Learned estimates of DFT results for possibly hypothetical materials:

Within ML-hybrid DFT (HSE06), Sn on Bi's site in Bi2Mg4O9 (P-3c1) (remark: further charges may be stable) is found to have a (-/0) level relative to the valence band maximum of 0.89 eV.
Within ML-DFT (r2SCAN), amorphous Al88Si8Lu4 oxide (remark: a learned potential made the glass) is found to have a DC dielectric constant of 8.4.
Within ML-r²SCAN with HSE06's shift, amorphous Mg67P20Ge9Al4 oxide (remark: a learned potential made the glass; this method failed a lab check) is found to have an estimated optical band gap (Tauc) of 5.05 eV.
Fe3 Ga2 V1(10-12) surface (P-3m1, no. 164) was studied in ML-RPBE, where its E_ads(C) from RPBE equals 1.27 eV.
Within ML-r²SCAN with HSE06 band edges, antisite lead on the lithium sublattice (PbLi) in Li14 O14 Pb3 Rb2 (Immm, no. 71) (in the growth that favours it most) (remark: further charges may be stable) is found to have a formation energy (E_F = E_g/2) of 1.85 eV.
Within ML-r²SCAN+U, a neutral zinc vacancy (VZn) in C2 Ca1 O6 Zn1 (R-3, no. 148) (Zn-rich) is found to have an E_form of 7.16 eV.
glassy SiAsS (atomic ratio Si:As:S = 9:46:45) was studied in ML-r²SCAN+D3 (remark: a learned potential made the glass), where its formation energy E_f equals -0.16 eV per atom.
Ca(001) on AlF3(10−10) (rhombohedral trifluoride structure) was studied in ML-r²SCAN+rVV10 (remark: this method failed a lab check), where its W_sep equals 1.20 J/m2.
Within ML-DFT (r2SCAN), a neutral nitrogen vacancy (VN) in N1 Zr2 (P42/mnm, no. 136) (N-rich) is found to have an E_form of 4.22 eV.
Fe1 Ge1 Pd1 Pt2 Te1 (C2, no. 5) was studied in ML-DFT (r2SCAN), where its heat of formation equals -0.27 eV per atom.
Fr2 Gd6 O21 Si1 Te3 (R-3m, no. 166) was studied in ML-DFT (r2SCAN), where its estimated band gap E_g equals 3.29 eV.
Ga1 Ni4 Rh4 (I4/mmm, no. 139) was studied in ML-DFT (r2SCAN), where its heat of formation equals -0.10 eV per atom.
SbOReS2 (P4/nmm) was studied in ML-DFT (r2SCAN), where its estimated band gap E_g equals 0.00 eV.
Within ML-DFT (r2SCAN), the Ir–V exchange defect in Ir1 V1 (Cmmm, no. 65) (charge: 0) is found to have a ΔE for site exchange of a nearby atom pair of 1.95 eV.
LiY3Pd2 (Fm-3m) was studied in ML-DFT (r2SCAN), where its plasma frequency equals 3.62 eV.
Ge1 Hg7 Mg7 S28 Se2 Zn14 (P-1, no. 2) was studied in ML-TASK, where its estimated band gap E_g equals 2.43 eV.
An iron dopant on an indium site (FeIn) in ordered In1.5Ga0.5O3 (Ia-3, no. 206) (in the growth that favours it most) was studied in ML-r²SCAN with HSE06 band edges (remark: further charges may be stable), where its formation energy (E_F = E_g/2) equals 0.29 eV.
the Pd impurity in HCP Co at T = 600 K was studied in ML-DFT (r2SCAN), where its GB segregation free energy equals -0.26 eV.
Ba2 O12 Ta3 W1 (R-3m, no. 166) was studied in ML-r²SCAN+U, where its effective mass (holes) equals 10.5 m_0.
Ba1 Ge1 P2 (I-42d, no. 122) was studied in ML-r²SCANh, where its heat of formation equals -0.72 eV per atom.
Al2 Fe1 Y6(21-30) surface (P-62m, no. 189) was studied in ML-DFT (PBEsol), where its E_vac − E_F equals 3.12 eV.
The (100) surface of BaSr4Ca3F16 (Cmc21) (from the bulk band edges) was studied in ML-DFT (r2SCAN), where its IP equals 7.50 eV.
Be4 Hg1 Te5(11-20) surface (P3m1, no. 156) was studied in ML-DFT (r2SCAN), where its NH3 adsorption energy (r2SCAN) equals -1.34 eV.
Within ML-DFT (r2SCAN), the Al host with P solute at T = 550 K is found to have a GB segregation free energy of -0.59 eV.